Estimates for ideal, clean interfaces

ML-estimated r2SCAN+rVV10 predicts that Au(110) (Fm-3m) on top of CaTi2O4(001) (Cmcm) has a work of separation of 2.01 J/m².

ML-estimated r2SCAN+rVV10 gives Os(0001) (P63/mmc) on top of SrAg5(0001) (P6/mmm) a work of separation of 3.05 J/m².

ML-estimated r2SCAN+rVV10 gives Sb(0001) (R-3m) on top of CrSb(0001) (P63/mmc) a work of separation of 1.8 J/m².

ML-estimated r2SCAN+rVV10 gives Mo5Ge3(101) (I4/mcm) on top of Ru(0001) (P63/mmc) a work of separation of 4.57 J/m².

ML-estimated r2SCAN+rVV10 predicts that Fm-3m Yb(100) on F-43m AlAs(100) (remark: this method failed a lab check: work of separation) has a work of separation of 1.79 J/m².

ML-estimated r2SCAN+rVV10 gives Cr(110) on Ti-ended Ti5Si3(10−11) (Mn5Si3 structure) (remark: this method has passed no lab check, and failed one on pairs that react) a work of separation of 3.65 J/m².

ML-estimated r2SCAN+rVV10 predicts that Fm-3m NiSi2(110) on Fddd Sc2Se3(001) (remark: this method failed a lab check: work of separation) has a work of separation of 0.85 J/m².

ML-estimated r2SCAN+rVV10 gives PtTe(0001) (R-3m) on top of NiB(010) (Cmcm) a work of separation of 1.19 J/m².

ML-estimated r2SCAN+rVV10 predicts that P6/mmm YCu5(10-10) on I4/mmm ZrAl3(001) has a work of separation of 3 J/m².

ML-estimated r2SCAN+rVV10 gives Pm-3m FeCo(110) on Pnnm CaCl2(100) (remark: this method failed a lab check: work of separation) a work of separation of 0.73 J/m².

ML-estimated r2SCAN+rVV10 predicts that TiSi2(010) (Cmcm) on top of MnTiO3(0001) (R-3) (remark: this method failed a lab check: work of separation) has a work of separation of 1.74 J/m².

ML-estimated r2SCAN+rVV10 predicts that TiAl(001) (P4/mmm) on top of SrHfO3(101) (Pnma) (remark: this method failed a lab check: work of separation) has a work of separation of 2.7 J/m².

ML-estimated r2SCAN+rVV10 gives Fm-3m LaTe(100) on Pm-3n Mo3Ge(100) a work of separation of 1.97 J/m².

ML-estimated r2SCAN+rVV10 gives NiMnSb(111) (F-43m) on top of Bi2Se3(0001) (R-3m) (remark: this method failed a lab check: work of separation) a work of separation of 1.64 J/m².

ML-estimated r2SCAN+rVV10 predicts that TaSe3(10-2) (P21/m) on top of C(110) (Fd-3m) (remark: this method failed a lab check: work of separation) has a work of separation of 1.2 J/m².

ML-estimated r2SCAN+rVV10 predicts that the Al(111)–WC-terminated W2C(110) (ζ-Fe2N structure) interface (remark: this method has passed no lab check, and failed one on pairs that react) has a work of separation of 3.42 J/m².

ML-estimated r2SCAN+rVV10 gives the K(110)–Hf-terminated SrHfO3(101) (orthorhombic perovskite structure) interface (remark: this method failed a lab check: a work of adhesion's change between two substrates) a work of separation of 0.69 J/m².

ML-estimated r2SCAN+rVV10 predicts that PrH2(111) (Fm-3m) on top of NaCl(100) (Fm-3m) (remark: this method failed a lab check: work of separation) has a work of separation of 0.23 J/m².

ML-estimated r2SCAN+rVV10 predicts that R-3m Sb(0001) on R3m Sb2TeSe2(0001) (remark: this method failed a lab check: work of separation) has a work of separation of 0.36 J/m².

ML-estimated r2SCAN+rVV10 predicts that Cmcm TaB(010) on Pmn21 Ag3PS4(100) (remark: this method failed a lab check: work of separation) has a work of separation of 3.09 J/m².

ML-estimated r2SCAN+rVV10 predicts that ZnSe2(100) (Pa-3) on top of Sr2TiO4(001) (I4/mmm) has a work of separation of 0.39 J/m².

ML-estimated r2SCAN+rVV10 gives the CuZn(110)–MoN(10−11) (δ-MoN structure) interface (remark: this method has passed no lab check, and failed one on pairs that react) a work of separation of 2.91 J/m².

ML-estimated r2SCAN+rVV10 predicts that I4/mmm Bi2O2Te(103) on P-1 Mg2V2O7(001) has a work of separation of 0.71 J/m².

ML-estimated r2SCAN+rVV10 gives NiSi2(110) (Fm-3m) on top of NiB(111) (Cmcm) a work of separation of 2.56 J/m².